Machine-learning estimates for real and hypothetical materials (not calculations).

Task: estimate the ML-r2SCAN result for a MnPt gate on a-SiO₂ (remark: a learned potential made the glass).
Answer: unrelaxed W_sep 0.81 J/m2

Q: What does ML-r2SCAN give for Ti₄O₃N₂ (space group P4/mmm, no. 123)?
A: The r2SCAN plasma frequency is 5.30 eV.

Q: What does ML-r2SCAN give for Fe₃As(110) surface (space group Pm3̄n, no. 223)?
A: The γ_surf is 1.41 J/m2.

Task: estimate the ML-r²SCAN+rVV10 result for RbLaS₂ (101̄4) (R3̄m) on top of RbYS₂ (101̄4) (R3̄m) (remark: this method failed a lab check).
Answer: ideal work of separation (W_sep) 0.89 J/m2

Q: What does ML-r2SCAN give for a dilute Mg solute in Nb (space group Im-3m)?
A: The E_sol relative to the pure solute element is 0.73 eV.

Q: What does ML-r²SCAN+rVV10 with HSE06 band edges give for Au (001) on GaN (112̄0)?
A: The n-SBH is 1.46 eV.

Task: estimate the ML-DD-RSH-CAM result for Se vacancy in CuScSe2 (space group I-42d) (remark: further charges may be stable).
Answer: (0/-) acceptor level above the valence band 2.44 eV

Task: estimate the ML-r²SCAN+rVV10 result for glassy In₀.₂₈Ti₀.₀₈Te₀.₂₅S₀.₃₉ (remark: a learned potential made the glass).
Answer: formation energy E_f -0.56 eV per atom

Q: What does ML-r2SCAN give for the ZnO (101̄0)/IrGe interface?
A: The interface energy per unit area is 1.30 J/m2.

Task: estimate the ML-r²SCAN+rVV10 result for BL Cd₂Cl(SH)₃ (remark: this method failed a lab check).
Answer: work of adhesion (Wad) 0.344 J/m2

Q: What does ML-HSE06 with spin–orbit coupling give for In₀.₃₁₂₅Al₀.₅₆₂₅Ga₀.₁₂₅As/In₀.₆₂₅Ga₀.₃₇₅As₀.₈₇₅P₀.₁₂₅, pseudomorphic on In₀.₆₈₇₅Ga₀.₃₁₂₅P(001) (remark: this method failed a lab check)?
A: The band offset VBM(In₀.₃₁₂₅Al₀.₅₆₂₅Ga₀.₁₂₅As) − VBM(In₀.₆₂₅Ga₀.₃₇₅As₀.₈₇₅P₀.₁₂₅) is -0.33 eV.

Q: What does ML-r²SCAN+U give for VSbSeO3 (space group Pmm2)?
A: The electron effective mass m* is 1.35 m_0.

Task: estimate the ML-PBE0 result for Nb_Hf in HfO₂ (space group P2₁/c, no. 14) (remark: further charges may be stable).
Answer: (+/0) donor level above the valence band 3.87 eV

Q: What does an ML model of the study of adsorption in HSE06+D4 (starting from r²SCAN's structures) give for the (10-11) surface of Ca2Pt3Al (space group R-3m)?
A: The carbon adsorption energy E_ads at the HSE06-D4 level is 2.78 eV.

Q: What does ML-r²SCAN+rVV10 give for Sb(0001) on TaC(001) (rock salt structure) (remark: this method failed a lab check)?
A: The separation work is 0.72 J/m2.

Q: What does ML-r²SCAN with HSE06 band edges give for Na_Mg in MgGaF₅ (space group C222₁, no. 20) (under the most favorable growth conditions for the defect) (remark: further charges may be stable)?
A: The formation energy (EF = Eg/2) is 0.13 eV.